ML-r²SCAN gives Ca0.69Ti0.31 amorphous alloy (remark: a learned potential made the glass; the modulus is about 15% above a fully relaxed glass's) a Young's modulus of 21.6 GPa.

ML-r2SCAN with HSE06's shift predicts that a-Te0.5Ga0.29B0.14Sb0.07 (remark: a learned potential made the glass; this method failed a lab check) has an estimated optical band gap Eg from the Tauc plot of 1.01 eV.

ML-r²SCAN gives AlGaN2(0001) with a CoSi overlayer an energy per unit interface area of 2.00 J/m2.

ML-HSE06 gives Bi2 S4 Sn1 (R-3m) a high-frequency dielectric constant of 13.7.

ML-r²SCAN gives Ca1 O3 Sn1 (Pm-3m) a G of 90 GPa.

ML-r²SCAN gives the neutral point defect V_Mn in Ca2 Cr4 Ir3 Mn1 (P-4m2) (Mn-rich conditions) an E_form of 1.58 eV.

ML-r2SCAN+rVV10 gives C3HK2N3O3 (C2/c) a heat of formation of -0.99 eV/atom.

ML-r2SCAN+rVV10 predicts that As3 P2 Sr8 (Cmmm) has a heat of formation of -1.22 eV/atom.

ML-HSE06 gives Cd1 Hf1 O3 (R-3) a high-frequency dielectric constant of 4.03.

ML-r²SCAN predicts that Ga2AsP(001) with a NiAl overlayer has an energy per unit interface area of 1.30 J/m2.

ML-HSE06 + SOC gives GaAs0.9375P0.0625/Al0.4375Ga0.5625As on Al0.4375Ga0.5625As(110) (remark: this method failed a lab check) a barrier height for electrons going from GaAs0.9375P0.0625 to Al0.4375Ga0.5625As of 0.35 eV.

ML-r²SCAN predicts that AlGaSb2(110) with a Rh2Ge overlayer has an energy per unit interface area of 0.18 J/m2.

ML-r²SCAN gives the (301) surface of Ti4Rh3 (I4/mmm) an E_vac − EF of 4.22 eV.

ML-r²SCAN gives C5 Co9 In3 Pt6 Sb2 (Cmmm) a G of 61 GPa.

ML-r²SCAN predicts that the (210) surface plane of B1 Cl2 Cs1 F4 Pb1 (P-4m2) has an IP of 7.03 eV.

ML-r²SCAN gives Sc14Al10Zn4Ga3Au3 (P-4m2) a plasma frequency of 2.28 eV.